Values estimated by a neural network for real and hypothetical materials:

ML-r²SCAN predicts that cubic Al6Sr4O12S (space group I-43m, #217) has an average electron effective mass of 0.43 m_e.

ML-r2SCAN with HSE06 band edges gives palladium incorporated on the silicon sublattice in monoclinic ScSiBO5 (space group P2_1/c, #14) (in the growth regime where the defect forms most readily) (remark: further charges may be stable) a formation energy with the Fermi level at midgap of 2.92 eV.

ML-r2SCAN with HSE06 band edges predicts that tin incorporated on the arsenic sublattice in hexagonal Zn3BO3As (space group P6_3/mmc, #194) (in the growth regime where the defect forms most readily) (remark: further charges may be stable) has a formation energy with the Fermi level at midgap of 1.88 eV.

ML-r²SCAN predicts that rhombohedral In2PbCaO6 (space group R3, #146) has a ΔEf of -1.87 eV atom⁻¹.

ML-r2SCAN with HSE06 band edges gives an antimony vacancy defect in trigonal BiGeSbO6 (space group P-31c, #163) (in the growth regime where the defect forms most readily) (remark: further charges may be stable) a formation energy with the Fermi level at midgap of 5.19 eV.

ML-r2SCAN+rVV10 predicts that monoclinic S6H4CsNO3 (space group P2_1/c, #14) has a shear modulus of 6.4 GPa.

ML-r²SCAN gives monoclinic K2H8PbO8F4 (space group C2, #5) a hole eff. mass of 19.6 m_e.

ML-r²SCAN predicts that orthorhombic AlZnON (space group Pna2_1, #33) has a r2SCAN high-frequency relative permittivity of 4.13.

ML-r2SCAN with HSE06 band edges gives α-Ga2O3 (0001) with a TiSi2 overlayer (remark: this method failed a lab check) a Schottky barrier height for electrons of 0.22 eV.

ML-r²SCAN predicts that a Rh3Pd gate electrode on ZrO2 (remark: a learned potential made the glass) has a rigid work of separation of 1.53 J/m^2.

ML-r²SCAN predicts that the (001) surface of ZnFe2GeN4 (space group I-4m2) has an ionization energy of 4.86 eV.

ML-r2SCAN+rVV10 with HSE06 band edges predicts that tetragonal YB4 (100) deposited on orthorhombic Ba2ZnSb2 (010) (remark: this method failed a lab check) has a Schottky barrier height for electrons of 0.25 eV.

ML-r²SCAN predicts that a dilute Ge impurity in cubic magnesium (Mg) (space group P4_132, #213) has a solution energy E_sol (elemental solute reference) of -0.33 eV.

ML-r2SCAN+rVV10 gives P63/mmc AuSn(10-11) on P42/nmc ZrO2(001) (remark: this method failed a lab check) a work of separation per unit area of 0.58 J/m^2.

ML-r²SCAN predicts that HfSn2O6 (space group P-31m) has an average lattice thermal conductivity κL at 300 K without isotope scattering (Boltzmann transport equation, r2SCAN) of 19.7 W m-1 K-1.

ML-r2SCAN+rVV10 with HSE06 band edges gives orthorhombic antiperovskite Ba3GeO (010) with a TiO2 (100) (P4_2/mnm) overlayer a VBM of TiO2 relative to Ba3GeO of -3.04 eV.

ML-r2SCAN with HSE06 band edges gives oxygen incorporated on the arsenic sublattice in tetragonal zinc diarsenide (ZnAs2) (space group P4_32_12, #96) (remark: further charges may be stable) a (0/−) charge transition level above the VBM of 0.90 eV.

ML-r2SCAN+rVV10 predicts that glassy Ga–Te–Se (7 at.% Ga, 28 at.% Te and 65 at.% Se) (remark: a learned potential made the glass) has a ΔEf of -0.01 eV atom⁻¹.

ML-HSE06 gives the (10-10) surface of Na6CoS4 (space group P63mc) (from the bulk band edges) an ionization energy of 3.88 eV.

ML-r2SCAN+rVV10 predicts that tetragonal RbLiI2 (space group P4/mmm, #123) has an average electron effective mass of 0.33 m_e.

ML-r²SCAN predicts that Nd2IrO6 (space group P21/c) has a shear modulus of 39.8 GPa.

ML-r2SCAN with HSE06's shift predicts that glassy Mg0.66B0.14Zn0.14In0.06Ox (remark: a learned potential made the glass; this method failed a lab check) has a predicted Tauc-plot optical bandgap of 3.72 eV.

an ML model of a dielectric-dependent hybrid + spin-orbit coupling predicts that Ba0.5Ca0.5Zr0.5Hf0.5O3/LaSc0.25In0.75O3 on La0.5Bi0.5InO3(001) (remark: this method failed a lab check) has a CBM of LaSc0.25In0.75O3 relative to Ba0.5Ca0.5Zr0.5Hf0.5O3 of 0.17 eV.

ML-r2SCAN+rVV10 predicts that glassy silicon-selenium-sulfur (60 at.% Si, 20 at.% Se and 20 at.% S) (remark: a learned potential made the glass) has a ρ of 2.72 g cm⁻³.